Machine-learning estimates, not calculations

P4/mmm BaNb4O6(100) on I4/mmm TiAl3(001) | ML-estimated r²SCAN+rVV10 | work of separation 2.96 J/m²
Ba2NF(0001)/SrZn2P2(0001) junction | ML-estimated r²SCAN+rVV10 | work of separation 0.82 J/m²
Nb3Te(110)/V3S(110) junction | ML-estimated r²SCAN+rVV10 | work of separation 4.14 J/m²
TaIr3(100)/ZnSnP2(100) junction | ML-estimated r²SCAN+rVV10 (remark: this method failed a lab check: work of separation) | work of separation 3.51 J/m²
hexagonal YSi2(11-20)/CrB(111) junction | ML-estimated r²SCAN+rVV10 | work of separation 2.66 J/m²
NiB(010)/GaP(110) junction | ML-estimated r²SCAN+rVV10 (remark: this method failed a lab check: work of separation) | work of separation 1.34 J/m²
La2O2Se(0001)/MgI2(0001) junction | ML-estimated r²SCAN+rVV10 | work of separation 0.33 J/m²
Hf2Si(101)/IrSi(010) junction | ML-estimated r²SCAN+rVV10 | work of separation 3.87 J/m²
P6/mmm ThNi2(0001) on R-3m KTbS2(0001) | ML-estimated r²SCAN+rVV10 (remark: this method failed a lab check: work of separation) | work of separation 0.51 J/m²
P4/mmm Ba2Nb5O9(001) on Pmmn Cu3Sn(001) | ML-estimated r²SCAN+rVV10 | work of separation 1.26 J/m²
V(110)/Ag2BaS2(0001) junction | ML-estimated r²SCAN+rVV10 (remark: this method failed a lab check: work of separation) | work of separation 1.99 J/m²
AlGaN2(010) [wurtzite (10-10)]/GaS(0001) junction | ML-estimated r²SCAN+rVV10 | work of separation 0.36 J/m²
Cs2GeF6(111)/ZnO(10-10) junction | ML-estimated r²SCAN+rVV10 | work of separation 0.53 J/m²
corundum-type In2O3(01−12)–Pd(111) interface | ML-estimated r²SCAN+rVV10 (remark: this method failed a lab check: a work of adhesion's change between two substrates) | work of separation 1.8 J/m²
Al(110)/MoP2(111) junction | ML-estimated r²SCAN+rVV10 | work of separation 2.11 J/m²
ScB2(10-11)/Ru2B3(10-10) junction | ML-estimated r²SCAN+rVV10 | work of separation 3.8 J/m²
ZrMo2(111)/PdSb2(100) junction | ML-estimated r²SCAN+rVV10 | work of separation 3.33 J/m²
Rh(111)/YTaO4(010) junction | ML-estimated r²SCAN+rVV10 (remark: this method failed a lab check: work of separation) | work of separation 1 J/m²
Hf(10-10)/LiTl(110) junction | ML-estimated r²SCAN+rVV10 | work of separation 2.13 J/m²
P6/mmm ScB2(10-11) on R3m NiS(11-20) | ML-estimated r²SCAN+rVV10 | work of separation 2.42 J/m²
TaN-terminated Ta2N(−12−11)–Na(110) interface | ML-estimated r²SCAN+rVV10 (remark: this method has passed no lab check, and failed one on pairs that react) | work of separation 1.21 J/m²
RbErS2(10-14)/BaSnF6(01-12) junction | ML-estimated r²SCAN+rVV10 | work of separation 0.74 J/m²
TaB2(0001)/CoGe2(201) junction | ML-estimated r²SCAN+rVV10 | work of separation 4.52 J/m²
I4/mcm V5Si3(100) on Pnnm OsSb2(110) | ML-estimated r²SCAN+rVV10 (remark: this method failed a lab check: work of separation) | work of separation 2.99 J/m²